# Machine-learning estimates (not calculations)

Ag3AuSe2 in No. 166 | ML-DFT (r2SCAN) | αel 24.3 Å³ per formula unit
Cu2TlAlTe2S2 in No. 5 | ML-hybrid DFT (HSE06) | αel 34.4 Å³ per formula unit
Ba10In11Si6O24F29 in No. 32 | ML-DFT (r2SCAN) | αel 53.6 Å³ per formula unit
Mn5(TeO3)4Cl2 in No. 14 | ML-hybrid DFT (HSE06) | αel 39.3 Å³ per formula unit
Sr2CrO5 in C2/m | ML-DFT (r2SCAN) | αel 14.5 Å³ per formula unit
CsHo(CO3)2 in C2/c | ML-hybrid DFT (HSE06) | αel 12.3 Å³ per formula unit
Rb3Sr2NbO6 in No. 12 | ML-hybrid DFT (HSE06) | αel 22.4 Å³ per formula unit
BaBe(AsO4)F in Cc | ML-hybrid DFT (HSE06) | αel 9.3 Å³ per formula unit
MgAs in Pbca | ML-DFT (r2SCAN) | αel 9.5 Å³ per formula unit
Sr3CdNb2O9 in No. 164 | ML-hybrid DFT (HSE06) | αel 25.0 Å³ per formula unit
KGeIO6 in No. 149 | ML-hybrid DFT (HSE06) | αel 11.9 Å³ per formula unit
ZnFe2(NbO4)2(OH)2 in No. 14 | ML-r2SCAN+U and HSE06 | αel 23.6 Å³ per formula unit
AgCu4Ta3O12 in No. 2 | ML-hybrid DFT (HSE06) | αel 31.8 Å³ per formula unit
BaRu2O6 in P-31m | ML-r2SCAN and HSE06 | αel 20.1 Å³ per formula unit
Pb2Cu(AlO3)2 in No. 14 | ML-hybrid DFT (HSE06) | αel 19.2 Å³ per formula unit
Ca4O(AsO4)2 in No. 2 | ML-hybrid DFT (HSE06) | αel 19.5 Å³ per formula unit